Estimates from a network trained on simulations (not calculations).

Cs4Sn2B4Te9S4 (P-1) / ML-r2SCAN+rVV10 / bulk modulus 12.9 GPa
tetragonal Bi$_{2}$La$_{4}$N (P-42$_{1}$m) / ML-DFT-r2SCAN / bulk modulus 57 GPa
tetragonal AlPt$_{4}$Ge$_{2}$Si (I4) / ML-DFT-r2SCAN / bulk modulus 165 GPa
triclinic CuCdSb$_{4}$As$_{4}$P$_{24}$ (P1) / ML-DFT-r2SCAN / bulk modulus 31.0 GPa